formula  symmetry  functional  electron effective mass [m_e]
Na3TlCl4  Pmmm  ML-r2SCAN+rVV10  0.55
NiSc<sub>2</sub>S<sub>3</sub>  C2/c, No. 15  ML-r2SCAN+rVV10, without spin-orbit coupling, over all directions  0.78
ordered CaBr<sub>1.5</sub>Cl<sub>0.5</sub>  C2/m, No. 12  ML-r2SCAN+rVV10  0.87
Ba<sub>2</sub>MgSnO<sub>5</sub>  Cmc2<sub>1</sub>, No. 36  ML-r2SCAN+rVV10  0.42